Estimated by a model fitted to DFT

With ML-HSE06, we obtain for tungsten-site molybdenum adjacent to tungsten-site tantalum in 2H-WS₂ a binding energy (positive if they attract) (Fermi level at mid-gap) of -0.16 eV.